Output of a DFT surrogate for materials that may not exist (not calculations):

1. ZrN(100) [Fm-3m] contact on BaMg<sub>2</sub>As<sub>2</sub>(0001) [P-3m1]: ML-r²SCAN+rVV10 with HSE06 band edges (remark: this method failed a lab check) φ<sub>Bp</sub> 1.56 eV
2. MgPd(110) [Pm-3m] contact on SrN<sub>2</sub>O<sub>6</sub>(110) [Pa-3], fit 2: ML-r²SCAN+rVV10 with HSE06 band edges (remark: this method failed a lab check) φ<sub>Bp</sub> 5.17 eV
3. WN(10-10) [P-6m2] contact on CsH(100) [Fm-3m]: ML-r²SCAN+rVV10 with HSE06 band edges (remark: this method failed a lab check) φ<sub>Bp</sub> 0.20 eV
4. Ni<sub>2</sub>Ge(101) [Pnma] contact on BaMg<sub>2</sub>P<sub>2</sub>(0001) [P-3m1]: ML-r²SCAN+rVV10 with HSE06 band edges (remark: this method failed a lab check) φ<sub>Bp</sub> 1.22 eV
5. Sc<sub>3</sub>InN(110) [Pm-3m] contact on Nd<sub>2</sub>O<sub>2</sub>Te(103) [I4/mmm]: ML-r²SCAN+rVV10 with HSE06 band edges (remark: this method failed a lab check; 4f levels left out) φ<sub>Bp</sub> 1.86 eV
6. Pmmn Ag3Sn(100) on P63mc GaN(0001)A: ML-r²SCAN+rVV10 with HSE06 band edges (remark: this method failed a lab check) φ<sub>Bp</sub> 2.15 eV
7. TiIr<sub>3</sub>(110) [Pm-3m] contact on CaZrO<sub>3</sub>(001) [Pnma]: ML-r²SCAN+rVV10 with HSE06 band edges (remark: this method failed a lab check) φ<sub>Bp</sub> 3.65 eV
8. TiAl(110) [P4/mmm] contact on Na<sub>4</sub>OI<sub>2</sub>(001) [I4/mmm]: ML-r²SCAN+rVV10 with HSE06 band edges (remark: this method failed a lab check) φ<sub>Bp</sub> 2.47 eV
9. Ti<sub>2</sub>AlN(0001) [P6<sub>3</sub>/mmc] contact on YNbO<sub>4</sub>(010) [C2/c]: ML-r²SCAN+rVV10 with HSE06 band edges (remark: this method failed a lab check) φ<sub>Bp</sub> 4.51 eV
10. VB<sub>2</sub>(10-12) [P6/mmm] contact on ZnSnAs<sub>2</sub>(100) [I-42d], fit 3: ML-r²SCAN+rVV10 with HSE06 band edges (remark: this method failed a lab check) φ<sub>Bp</sub> 0.39 eV
11. Ba<sub>2</sub>Nb<sub>5</sub>O<sub>9</sub>(001) [P4/mmm] contact on GeSe(100) [Pnma]: ML-r²SCAN+rVV10 with HSE06 band edges (remark: this method failed a lab check) φ<sub>Bp</sub> 1.22 eV
12. P63/mmc Ti2AlN(0001) on P42/mnm MgF2(110): ML-r²SCAN+rVV10 with HSE06 band edges (remark: this method failed a lab check) φ<sub>Bp</sub> 7.28 eV